# Predictions of a model fitted to DFT for materials that may not exist (not calculations)

According to ML-r²SCAN, the (112) face of FeMg (space group Pmma) has a work function of 3.85 eV.

At the ML-HSE06 + SOC level, a Si0.875Sn0.125/Si0.1875Ge0.8125 heterostructure grown on Si0.5Ge0.5(001) (remark: this method failed a lab check) shows an electron barrier from the first layer into the second of 0.36 eV.

According to ML-r²SCAN, NiIr4Ga3 (space group I4/mmm) has a shear modulus of 104 GPa.

At the ML-r²SCAN level, the (10-1) surface of LiAlB4C4 (space group C2/m) shows an ionization potential of 4.20 eV.

According to an ML model of the study of a defect (r2SCAN, against HSE06's band edges), the Ag vacancy (V(Ag)) in YAg2ScTe2Se2 (space group P3m1) (remark: further charges may be stable) has a defect's formation energy in mid-gap, under the growth that favours it of -0.43 eV.

According to ML-r2SCAN+rVV10, SnBi2SeF6 (space group Pnma) has a hole mass of 1.40 m_e.

At the ML-r²SCAN level, the HfO2/crystalline TiV interface (remark: a learned potential made the glass) shows a unrelaxed work of separation of 4.24 J/m².

According to ML-r2SCAN+rVV10 with HSE06 band edges, a H interstitial (H(i)) in ordered Mg0.5Cd0.5Te (space group Pmn21) (remark: further charges may be stable) has a transition level above valence band (+1/0) of 1.08 eV.

At the ML-DD-RSH-CAM level, Ga incorporated on the Se sublattice (Ga(Se)) in GeAsSe (space group C2/m) (remark: further charges may be stable) shows a transition level above valence band (0/-1) of 0.78 eV.

According to ML-r²SCAN, a neutral O vacancy in Ra2Sc2O5 (space group Ima2) (O-rich) has a formation energy of 6.12 eV.

According to ML-r2SCAN+rVV10, non-crystalline In0.15Ge0.32As0.21Se0.32 (remark: a learned potential made the glass) has a formation energy of -0.14 eV/atom.

At the ML-r2SCAN with HSE06's shift level, non-crystalline HfZnZrBOxNy (Hf:Zn:Zr:B = 54:26:14:6, O:N = 50:50) (remark: a learned potential made the glass; this method failed a lab check) shows a predicted Tauc gap of 3.15 eV.

At the ML-r2SCAN with HSE06 band edges level, vanadium incorporated on the Ti sublattice in La2MgTiO6 (space group P21/c) (remark: further charges may be stable) shows a transition level above valence band (0/-1) of 3.36 eV.

According to ML-r2SCAN+rVV10, the (012) face of BiGeSe4 (space group P21212) has an ionization potential of 5.47 eV.

At the ML-HSE06 + SOC level, Zn0.375Cd0.625Se/MgS on GaSb(001) (remark: this method failed a lab check) shows a hole barrier from the first layer into the second of 1.24 eV.

According to ML-HSE, Ce on Zr's site in Hf3ZrO8 (space group I-42m) (remark: further charges may be stable) has a transition level above valence band (+1/0) of 1.01 eV.

At the ML-r²SCAN level, CaMg2CdSeO3 (space group I41/a) shows an electronic permittivity by r2SCAN of 4.26.

According to ML-r2SCAN, quasi-harmonic to first order, Y2CrGaC (space group P4/mmm) has a mean linear thermal expansion at 300 K by r2SCAN of 8.9 10⁻⁶/K.

According to ML-r²SCAN, the neutral Sn vacancy (V(Sn)) in Ba8SnTi7O24 (space group I4mm) (in the tin-rich limit) has a formation energy of 9.03 eV.

At the ML-r²SCAN level, the (110) face of PbMg2O4 (space group Pbam) shows a surface energy of 1.15 J/m².

At the ML-r2SCAN+rVV10 level, FeCr2SeS3 (space group Imm2) shows a mean lattice thermal conductivity with one isotope of each element at 300 K by the Boltzmann equation in r2SCAN of 10.2 W/(m K).

According to ML-r2SCAN+rVV10, RbAuS2 (space group C2/m) (temperature: 300 K) has an isotopically pure lattice thermal conductivity of 3.8 W/(m K).

At the ML-r²SCAN level, BaMnGa (space group P213) shows a formation energy of -0.22 eV per atom.

According to ML-HSE06 + SOC, a Si0.9375Sn0.0625/AlAs heterostructure grown on GaAs(001) (remark: this method failed a lab check) has an electron barrier from the first layer into the second of 0.49 eV.

At the ML-r2SCAN+rVV10 level, the C-terminated W2C(110) (ζ-Fe2N structure)/Pb(111) interface (remark: this method failed a lab check) shows a work of separation of 1.38 J/m².

At the ML-r²SCAN level, MoSr on amorphous Al2O3 (remark: a learned potential made the glass; this method failed a lab check) shows an effective work function of 3.31 eV.

According to ML-RPBE, the (001) face of ScMgCo4B4 (space group P21/m) has an adsorption energy of Cl by RPBE of -2.03 eV.

According to ML-r2SCAN+rVV10, P-3m1 Pr2O2S(01-11) on P63/mmc MoTe2(0001) (remark: this method failed a lab check) has a work of separation of 0.39 J/m².

According to ML-HSE, the (111) face of TlAcI4 (space group P2/m) (from the bulk band edges) has an ionization potential of 6.42 eV.

At the ML-r2SCAN+U level, BiFe2SbO8 (space group Imm2) shows a predicted band gap of 0.46 eV.

At the ML-r2SCAN+rVV10 level, NbGaAs8 (space group P-31c) shows a bulk modulus of 83 GPa.

According to ML-r²SCAN, non-crystalline Ge0.34Te0.33Se0.33 (remark: a learned potential made the glass) has a static dielectric constant of 15.3.